Properties predicted by machine learning for materials that may not exist:

| formula | space group | system | functional | m$_{e}$* [m0] |
|---|---|---|---|---|
| O$_{8}$SnSr$_{6}$ | Fm$\bar{3}$m, no. 225 | - | ML-DFT-r2SCAN | 0.4 |
| Nd2Co(SeO4)2(TeO3)2 | P-1 | - | ML-r²SCAN+U | 9 |
| Cs$_{2}$GeIS$_{4}$Sb | P2$_{1}$, no. 4 | - | ML-r²SCAN+rVV10 | 1.0 |
| europia | P$\bar{3}$m1, no. 164 | - | ML-DFT-r2SCAN | 13 |
| magnesium gallium selenide | P2/m, no. 10 | - | ML-r²SCAN+rVV10 | 0.22 |
| Cd$_{3}$STe$_{2}$ | P31m, no. 157 | carriers: both | ML-HSE06 with spin-orbit coupling where it matters, over all directions | 0.13 |
| Ga$_{4}$O$_{22}$Si$_{8}$V | P1, no. 1 | - | ML-r²SCAN+U | 0.8 |
| O$_{7}$Sc$_{3}$Ta | Amm2, no. 38 | - | ML-DFT-r2SCAN | 1.7 |